Estimated by a model fitted to DFT

Pt(001) on Ti2N(110) (anti-rutile structure) by ML-estimated r²SCAN+rVV10 (remark: this method has passed no lab check, and failed one on pairs that react) → work of separation 5.2 J/m²
film of rhombohedral Bi3Se4(0001) on hexagonal Ti(0001) by ML-estimated r²SCAN+rVV10 → work of separation 3.2 J/m²
film of B1 HoAs(100) on antifluorite K2Te(111) by ML-estimated r²SCAN+rVV10 (remark: this method failed a lab check: work of separation) → work of separation 0.3 J/m²
Pnma CaH2(001) on Fm-3m MgO(100) by ML-estimated r²SCAN+rVV10 → work of separation 0.7 J/m²
film of hexagonal MgB2(10-10) on orthorhombic CoB(001) by ML-estimated r²SCAN+rVV10 → work of separation 4.9 J/m²
film of cubic ZrMo2(111) on tetragonal TiSb2(112) by ML-estimated r²SCAN+rVV10 → work of separation 4 J/m²
F-43m AlP(111)A on Fm-3m CaF2(111) by ML-estimated r²SCAN+rVV10 → work of separation 1.1 J/m²
film of TiAl3-type NbGa3(001) on tetragonal TiAl(110) by ML-estimated r²SCAN+rVV10 → work of separation 3 J/m²
film of orthorhombic FeAl6(001) on tetragonal Mo5Si3(110) by ML-estimated r²SCAN+rVV10 → work of separation 3.6 J/m²
film of cubic RbF(100) on orthorhombic AlInN2(110) [wurtzite (10-10)] by ML-estimated r²SCAN+rVV10 → work of separation 0.8 J/m²
film of trigonal SiTe2(0001) on cubic SrTl(110) by ML-estimated r²SCAN+rVV10 → work of separation 1.3 J/m²
film of cubic ScSb(100) on cubic FeCo(110) by ML-estimated r²SCAN+rVV10 → work of separation 2.4 J/m²
film of InSe(0001) (P63/mmc) on orthorhombic Cu2ZnSiS4(010) by ML-estimated r²SCAN+rVV10 → work of separation 0.3 J/m²
Cd(0001)–BaO-terminated cubic perovskite-type BaTiO3(001) interface by ML-estimated r²SCAN+rVV10 (remark: this method failed a lab check: a work of adhesion's change between two substrates) → work of separation 0.5 J/m²
film of orthorhombic La3TaO7(110) on rhombohedral RbLaS2(10-14) by ML-estimated r²SCAN+rVV10 → work of separation 0.7 J/m²
film of A15 Nb3Au(100) on cubic C(100) by ML-estimated r²SCAN+rVV10 (remark: this method failed a lab check: work of separation) → work of separation 5.2 J/m²
P63/mmc V2GaC(0001) on Pnma BaI2(001) by ML-estimated r²SCAN+rVV10 (remark: this method failed a lab check: work of separation) → work of separation 1 J/m²
film of P-Ti3AlC(111) on B1 TbTe(100) by ML-estimated r²SCAN+rVV10 → work of separation 1.9 J/m²
film of cubic TiC(100) on tetragonal Ba2ZrO4(001) by ML-estimated r²SCAN+rVV10 (remark: this method failed a lab check: work of separation) → work of separation 1 J/m²
film of tetragonal HgCdTe2(100) [zincblende (110)] on cubic KMgF3(110) by ML-estimated r²SCAN+rVV10 → work of separation 0.3 J/m²
film of orthorhombic ZrSi(001) on orthorhombic AlInN2(100) [wurtzite (11-20)] by ML-estimated r²SCAN+rVV10 (remark: this method failed a lab check: work of separation) → work of separation 2.3 J/m²
film of tetragonal Mo2N(101) on α-Co2Si(001) by ML-estimated r²SCAN+rVV10 → work of separation 4.6 J/m²
film of hexagonal Hf(10-11) on hexagonal Mg(0001) by ML-estimated r²SCAN+rVV10 → work of separation 2.3 J/m²
film of cubic PrN(100) on cubic PbTiO3(100) by ML-estimated r²SCAN+rVV10 → work of separation 1.4 J/m²